crystal	space group	system	method	remark	result
Mn2InCoO6	P21/c	-	ML-HSE06	-	electronic permittivity 5.9
P16Rh3	R-3m	-	ML-HSE06	-	predicted band gap 0.0 eV
TbBi3S6	P21/m	-	ML-r2SCAN	without LO-TO splitting	top optical phonon 307 cm⁻¹
barite-type RaSO4(211) surface	-	from the bulk band edges	ML-r2SCAN	-	ionization potential 7.5 eV